Surrogate-model predictions

According to surrogate r2SCAN+rVV10, orthorhombic TlAgTe(100) with a cubic CoGa(110) overlayer (remark: this method failed a lab check: work of separation) has a separation work of 1.06 J m-2.
At the surrogate r2SCAN+rVV10 level, P21/m HfTe3(001) on F-43m ZnSe(100) (remark: this method failed a lab check: work of separation) shows a separation work of 0.39 J m-2.
According to surrogate r2SCAN+rVV10, Fm-3m NdSe(100) on P42/mnm V8N(110) has a separation work of 2.4 J m-2.
According to surrogate r2SCAN+rVV10, Rh(001) on VB(111) (CrB structure) (remark: this method has passed no lab check, and failed one on pairs that react) has an ideal work of separation (W_sep) of 5.86 J m-2.
At the surrogate r2SCAN+rVV10 level, P63/mcm Sc5Ge3(10-10) on R3m BaTiO3(11-20) (remark: this method failed a lab check: work of separation) shows a separation work of 2.35 J m-2.
At the surrogate r2SCAN+rVV10 level, cubic CaSe(100) with a tetragonal PdHg(101) overlayer (remark: this method failed a lab check: work of separation) shows a separation work of 0.76 J m-2.
According to surrogate r2SCAN+rVV10, orthorhombic RuSb2(101) with a cubic BP(110) overlayer has a separation work of 1.52 J m-2.
At the surrogate r2SCAN+rVV10 level, rhombohedral perovskite CsGeI3(11-20) with a cubic PbS(110) overlayer shows a separation work of 0.28 J m-2.
According to surrogate r2SCAN+rVV10, tetragonal CuAu(001) with an orthorhombic Nb2B3(010) overlayer has a separation work of 4.02 J m-2.
According to surrogate r2SCAN+rVV10, In(101) deposited on W2C(111) (remark: this method has passed no lab check, and failed one on pairs that react) has an ideal work of separation (W_sep) of 2.35 J m-2.
At the surrogate r2SCAN+rVV10 level, rhombohedral Bi2GeTe4(0001) with a B2 YbIn(110) overlayer (remark: this method failed a lab check: work of separation) shows a separation work of 1.04 J m-2.
At the surrogate r2SCAN+rVV10 level, rutile-type IrO2(110) with a cubic ZrIr3(100) overlayer shows a separation work of 3.88 J m-2.
At the surrogate r2SCAN+rVV10 level, trigonal CaMg2Sb2(0001) with a face-centered cubic Th(111) overlayer (remark: this method failed a lab check: work of separation) shows a separation work of 1.24 J m-2.
According to surrogate r2SCAN+rVV10, tetragonal Ba2TiSi2O8(100) with an orthorhombic Ca3VN3(010) overlayer has a separation work of 1.28 J m-2.
According to surrogate r2SCAN+rVV10, tetragonal NbAs(001) with a tetragonal Ti4O5(101) overlayer has a separation work of 3.64 J m-2.
According to surrogate r2SCAN+rVV10, cubic FeS2(100) with a cubic RbI(100) overlayer has a separation work of 0.36 J m-2.
According to surrogate r2SCAN+rVV10, hexagonal Dy(0001) with a TiSi2(010) (Fddd) overlayer has a separation work of 2.92 J m-2.
At the surrogate r2SCAN+rVV10 level, B2 SmRh(110) with a hexagonal NbB2(10-11) overlayer shows a separation work of 3.02 J m-2.
At the surrogate r2SCAN+rVV10 level, rhombohedral SmSI(0001) with a cubic NaCl(100) overlayer shows a separation work of 0.18 J m-2.
At the surrogate r2SCAN+rVV10 level, tetragonal LaOF(101) with a rutile-type IrO2(101) overlayer (remark: this method failed a lab check: work of separation) shows a separation work of 1.47 J m-2.
At the surrogate r2SCAN+rVV10 level, MAX-phase V2GaC(0001) with a CaCu5-type YCo5(0001) overlayer shows a separation work of 5.26 J m-2.
According to surrogate r2SCAN+rVV10, Ag(111) deposited on CaMoO4(001) (remark: this method failed a lab check: a work of adhesion's change between two substrates) has an ideal work of separation (W_sep) of 0.5 J m-2.
According to surrogate r2SCAN+rVV10, orthorhombic SrSnO3(001) with a FeSi-type PdGa(110) overlayer (remark: this method failed a lab check: work of separation) has a separation work of 1.68 J m-2.
At the surrogate r2SCAN+rVV10 level, cubic NaBr(100) with an orthorhombic RuSb2(110) overlayer shows a separation work of 0.25 J m-2.